ML estimates for materials that may not exist

hexagonal Mg4Te3Se(10-13) surface (P6_3mc), from the bulk band edges / ML-r²SCAN+rVV10 / ionization energy: 6.3 eV
Si29.2Zr7.4Al3.9Ca3.1O4.5N51.8 glass / ML-DFT (r2SCAN) (remark: a learned potential made the glass) / static dielectric constant: 12
Sc6TiSiPt (Immm) / ML-DFT (r2SCAN) / estimated band gap: 0.0 eV
orthorhombic NbAu2 (Cmcm) / ML-DFT (r2SCAN) / phonon-limited resistivity at 300 K: 25 μΩ cm
BaTa3O8 (Cmmm) / ML-DFT (r2SCAN) / estimated band gap: 0.0 eV
orthorhombic Ba2GaTiS5(130) surface (Cmc2_1) / ML-DFT (r2SCAN) / adsorption energy of S by r2SCAN: -0.8 eV
monoclinic Si11Se7 (P2/m), temperature: 300 / ML-DFT (r2SCAN) / mean lattice thermal conductivity with one isotope of each element at 300 K by the Boltzmann equation in r2SCAN: 7 W/(m K)
orthorhombic LuHf2Pt3Sn2Bi (Imm2) / ML-DFT (r2SCAN) / estimated band gap: 0.7 eV